formula & symmetry & case & method & remark & result \\
\hline
LiThCd$_{2}$Ga$_{7}$Te$_{12}$ & I$\bar{4}$2m, no. 121 & - & ML-r2SCAN+rVV10 & - & vibrational free energy F$_{vib}$ at T = 50 K 21.1 meV per atom \\
K$_{2}$InCl$_{3}$ & Pnma, no. 62 & - & ML-r2SCAN+rVV10 & - & vibrational free energy F$_{vib}$ at T = 200 K -17.5 meV per atom \\
Ba$_{2}$SrCaSe$_{4}$ & P2/m, no. 10 & - & ML-r2SCAN+rVV10 & - & vibrational free energy F$_{vib}$ at T = 600 K -210 meV per atom \\
Al$_{2}$Hf$_{2}$Sn$_{2}$N & I4/mmm, no. 139 & - & ML-DFT-r2SCAN & - & cohesive energy per atom with spin-orbit coupling (SOC) 4.84 eV/atom \\
Mo$_{2}$GaGe & P6$_{3}$/mmc, no. 194 & - & ML-DFT-r2SCAN & - & visible light transmission (VLT) through a 10 nm film 26.1 % \\
Sc$_{5}$Ti$_{2}$Mn$_{6}$VRh$_{6}$ & R$\bar{3}$, no. 148 & - & ML-DFT-r2SCAN & - & R at λ = 633 nm 54.0 % \\
GeSe2 & Fdd2 & Cr on Ge's site, in the growth that favours it most & ML-r2SCAN+rVV10 with HSE06 band edges & further charges may be stable & ΔE$_{f}$(q = 0) with the Fermi energy at the VBM 1.29 eV \\
Ti$_{2}$NbZn & I4/mmm, no. 139 & - & ML-DFT-r2SCAN & - & ε″(633 nm) 24.2 \\